Estimates for ideal, clean interfaces

* PdCoO₂(0001)/Ag₂ZnSiS₄(010) interface: ML-estimated r²SCAN+rVV10 (remark: this method failed a lab check: work of separation) work of separation 2.21 J/m²
* HgCdTe₂(001) [zincblende (100)]/Ga₂Se₃(010) interface: ML-estimated r²SCAN+rVV10 work of separation 0.31 J/m²
* ZrSiS(001)/ZnSiN₂(010) interface: ML-estimated r²SCAN+rVV10 (remark: this method failed a lab check: work of separation) work of separation 1.78 J/m²
* TiW(110) [bcc (110)]/HgIn(112̄0) interface: ML-estimated r²SCAN+rVV10 work of separation 2.45 J/m²
* Bi₃Se₄(0001)/Cu(100) interface: ML-estimated r²SCAN+rVV10 work of separation 1.67 J/m²
* CuZn(110) on BN(0001) (layered boron nitride structure): ML-estimated r²SCAN+rVV10 (remark: this method failed its lab check) work of separation 0.37 J/m²
* MoGe₂(001)/V(100) interface: ML-estimated r²SCAN+rVV10 work of separation 4.91 J/m²
* Cmcm ZrGe2(010) on Pnma SrRuO3(100): ML-estimated r²SCAN+rVV10 work of separation 2.96 J/m²
* Fm-3m BaS(100) on I-42d ZnSnSb2(100): ML-estimated r²SCAN+rVV10 work of separation 0.28 J/m²
* I4/mmm Y2BiO2(001) on Pnma CaZrO3(001): ML-estimated r²SCAN+rVV10 (remark: this method failed a lab check: work of separation) work of separation 1.38 J/m²
* CaF₂(110)/InOF(100) interface: ML-estimated r²SCAN+rVV10 work of separation 1.02 J/m²
* Rb₂S(110)/La₂Hf₂O₇(110) interface: ML-estimated r²SCAN+rVV10 work of separation 0.64 J/m²
* CaGa₄O₇(100)/rhombohedral MoS₂(0001) interface: ML-estimated r²SCAN+rVV10 work of separation 0.48 J/m²
* Mn₃Ga(001)/NdGaO₃(001) interface: ML-estimated r²SCAN+rVV10 (remark: this method failed a lab check: work of separation) work of separation 2.02 J/m²
* TaAs(103)/Rb₂Se₃(110) interface: ML-estimated r²SCAN+rVV10 (remark: this method failed a lab check: work of separation) work of separation 0.73 J/m²
* Fe₃Si(100)/InGaP₂(100) [zincblende (110)] interface: ML-estimated r²SCAN+rVV10 (remark: this method failed a lab check: work of separation) work of separation 2.81 J/m²
* Nb₅Si₃(101)/OsP₂(010) interface: ML-estimated r²SCAN+rVV10 (remark: this method failed a lab check: work of separation) work of separation 3.68 J/m²
* WC(101̄0)/Ti₃AlN(111) interface: ML-estimated r²SCAN+rVV10 work of separation 5.43 J/m²
* K₂SnCl₆(111)/CaF₂(111) interface: ML-estimated r²SCAN+rVV10 work of separation 0.35 J/m²
* ZnAs(001)/cubic GeTe(100) interface: ML-estimated r²SCAN+rVV10 work of separation 0.63 J/m²
* Fd-3m LaNi2(110) on Pm-3m LiTl(110): ML-estimated r²SCAN+rVV10 work of separation 1.69 J/m²
* Ti₃InN(100)/ZnCr₂O₄(100) interface: ML-estimated r²SCAN+rVV10 (remark: this method failed a lab check: work of separation) work of separation 4.21 J/m²
* N-ended TaN(101̄2) (tungsten carbide structure)–Cd(0001) interface: ML-estimated r²SCAN+rVV10 (remark: this method has passed no lab check, and failed one on pairs that react) work of separation 1 J/m²
* P63/mcm Y5Ge3(10-10) on Im-3m Cs(110): ML-estimated r²SCAN+rVV10 work of separation 0.69 J/m²